{"formula": "RbNaAs₂O₆", "sg": "P-1", "xc": "ML-HSEsol", "estimated energy band gap [eV]": 5.25}
{"formula": "BeFeSe2", "sg": "R3m", "xc": "ML-HSEsol", "estimated energy band gap [eV]": 2.22}
{"formula": "BiOsSe", "sg": "P2₁/c", "xc": "ML-HSE06 hybrid DFT", "estimated energy band gap [eV]": 1.11}
{"formula": "Ag₂SnSe₂S", "sg": "Cmc2₁", "xc": "ML-DD-r²SCANH with spin-orbit coupling", "estimated energy band gap [eV]": 0.86}
{"formula": "Cs3SnPTe2", "sg": "P21/c", "xc": "ML-HSE06 hybrid DFT", "estimated energy band gap [eV]": 2.10}
{"formula": "Ba₂CrS₃", "sg": "Pnma", "xc": "ML-HSE06 hybrid DFT", "estimated energy band gap [eV]": 0.70}
{"formula": "ZnC4N6", "sg": "Pnma", "xc": "ML-HSE06 hybrid DFT", "estimated energy band gap [eV]": 6.11}
{"formula": "Ti₁₇S₁₈", "sg": "C2", "xc": "ML-HSE06 hybrid DFT", "estimated energy band gap [eV]": 0.00}
{"formula": "AgSbTe", "sg": "Pnma", "xc": "ML-HSE06 hybrid DFT", "estimated energy band gap [eV]": 0.16}
{"formula": "Mg₂₅SnSe₂₇", "sg": "Imm2", "xc": "ML-HSE06 hybrid DFT", "estimated energy band gap [eV]": 1.42}
{"formula": "YN", "sg": "Fm-3m", "xc": "ML-HSE06 hybrid DFT", "estimated energy band gap [eV]": 1.03}
{"formula": "AsTeCl", "sg": "F-43m", "xc": "ML-HSE06 hybrid DFT", "estimated energy band gap [eV]": 1.67}
{"formula": "Mg2SnGeP4", "sg": "I-4", "xc": "ML-GW (G0W0@r²SCAN)", "estimated energy band gap [eV]": 2.51}
{"formula": "CeTi2O5", "sg": "P-1", "xc": "ML-HSE06 hybrid DFT", "estimated energy band gap [eV]": 1.43}
{"formula": "Y₁₁W₁₂NbO₄₈", "sg": "Cm", "xc": "ML-HSE06 hybrid DFT", "estimated energy band gap [eV]": 1.54}
{"formula": "CuAu₅Se₃", "sg": "P-1", "xc": "ML-HSE06 hybrid DFT", "estimated energy band gap [eV]": 0.00}
{"formula": "La2Zn3P4", "sg": "P-3m1", "xc": "ML-HSE06 hybrid DFT", "estimated energy band gap [eV]": 0.52}
{"formula": "AsH₄Cd₂ClF₄", "sg": "Pnma", "xc": "ML-HSE06 hybrid DFT", "estimated energy band gap [eV]": 4.44}
{"formula": "Cs4Rb4In3GaF24", "sg": "Cm", "xc": "ML-HSE06 hybrid DFT", "estimated energy band gap [eV]": 4.00}
{"formula": "Ca₂Te₃", "sg": "R-3m", "xc": "ML-HSE06 hybrid DFT", "estimated energy band gap [eV]": 0.19}
{"formula": "BeCu₂Si₄HgTe₅Se", "sg": "I-4m2", "xc": "ML-GW (G0W0@HSE06)", "estimated energy band gap [eV]": 1.14}
{"formula": "In₂Si₄HgSeS₄", "sg": "P-1", "xc": "ML-G0W0 with spin-orbit coupling", "estimated energy band gap [eV]": 1.58}
{"formula": "Tl₈W₃O₁₃", "sg": "P2", "xc": "ML-HSE06 hybrid DFT", "estimated energy band gap [eV]": 2.98}
{"formula": "Ho₂BeZn₂S₆", "sg": "F-43m", "xc": "ML-HSE06+D3", "remark": "4f levels left out", "estimated energy band gap [eV]": 2.57}
{"formula": "KGe₃Te₄", "sg": "Cmmm", "xc": "ML-HSE06 hybrid DFT", "estimated energy band gap [eV]": 0.00}
{"formula": "Ca3La2UAs6", "sg": "C2/m", "xc": "ML-HSE06 hybrid DFT", "estimated energy band gap [eV]": 1.17}
{"formula": "Y₅Fe₂As₆Ir₃Pd₃", "sg": "I-4m2", "xc": "ML-HSE06 hybrid DFT", "estimated energy band gap [eV]": 0.00}
{"formula": "Na₅Zn₂BiS₂O₁₃", "sg": "C2/m", "xc": "ML-HSE06 hybrid DFT", "estimated energy band gap [eV]": 4.66}
{"formula": "EuDy₂Np₂WN₆", "sg": "Cmcm", "xc": "ML-HSE06 hybrid DFT", "remark": "4f levels left out", "estimated energy band gap [eV]": 0.00}
{"formula": "La₅Pb₃S", "sg": "P6₃/mcm", "xc": "ML-HSE06 hybrid DFT", "estimated energy band gap [eV]": 0.00}
{"formula": "AuAlSnSe4", "sg": "I-4", "xc": "ML-HSE06+D3", "estimated energy band gap [eV]": 1.40}
{"formula": "C₁₇H₁₈Br₂N₂O", "sg": "C2/c", "xc": "ML-HSE06 hybrid DFT", "estimated energy band gap [eV]": 4.13}